Q: What does ML-r2SCAN+rVV10 give for amorphous Si89Mg11 oxide (remark: a learned potential made the glass)?
A: The Young's modulus is 71 GPa.

Task: estimate the ML-r2SCAN+rVV10 result for a-La0.46Hf0.27Al0.27O1.635 (remark: a learned potential made the glass).
Answer: Young's modulus 102 GPa

Task: estimate the ML-r²SCAN result for amorphous Fe57B33Nb10 (remark: a learned potential made the glass; the modulus is about 15% above a fully relaxed glass's).
Answer: Young's modulus 205 GPa

Q: What does ML-r2SCAN+rVV10 give for amorphous Al73B19Ca8 oxide (remark: a learned potential made the glass)?
A: The Young's modulus is 123 GPa.

Task: estimate the ML-r²SCAN result for amorphous Mo52Co35Hf13 (remark: a learned potential made the glass; the modulus is about 15% above a fully relaxed glass's).
Answer: Young's modulus 147 GPa

Task: estimate the ML-r2SCAN+rVV10 result for amorphous Si54H16N30 at 1.903 g/cm³ (remark: a learned potential made the glass).
Answer: Young's modulus 79 GPa

Q: What does ML-r2SCAN+rVV10 give for a-As0.06Sb0.09Se0.85 (remark: a learned potential made the glass)?
A: The Young's modulus is 13.4 GPa.

Q: What does ML-r²SCAN give for amorphous Ni0.57Zr0.31P0.12 alloy (remark: a learned potential made the glass; the modulus is about 15% above a fully relaxed glass's)?
A: The Young's modulus is 122 GPa.